Output of a DFT surrogate for known or invented materials (not calculations):

We ran ML-r2SCAN with HSE06 band edges on boron on the sulfur site (B_S) in B2S6Sr3 in No. 15 (in the growth that favours it most) (remark: further charges may be stable) and found that its defect formation enthalpy with the Fermi energy at midgap is 4.63 eV. When interstitial Al in Lu3Al6NiIO18 in Pm (in the growth that favours it most) is calculated with ML-r2SCAN with HSE06 band edges (remark: further charges may be stable), the defect formation enthalpy with the Fermi energy at midgap is 5.61 eV. When chromium at the tin position (Cr_Sn) in ordered Sn0.5Ge0.5O2 in No. 65 (in the growth that favours it most) is calculated with ML-r2SCAN with HSE06 band edges (remark: further charges may be stable), the defect formation enthalpy with the Fermi energy at midgap is 0.45 eV. When interstitial bromine (Br_i) in Ga4Sb2SnTe in No. 121 is calculated with an ML model of the study of a defect (r2SCAN+rVV10, against HSE06's band edges) (remark: further charges may be stable), the ΔEf of the defect at midgap under optimal growth conditions for its formation is 2.57 eV.